# Values estimated by a neural network (not simulated directly)

[ML-DFT (r2SCAN)] ZrTi2O6 (space group P1, No. 1): predicted band-gap energy = 3.20 eV